# Properties predicted by machine learning for possibly hypothetical materials (not first-principles results)

Mg₃Ga₂Hg₄ intermetallic (#12)
functional: ML-r²SCAN
imaginary part of the interband dielectric function at 1.25 eV: 41.7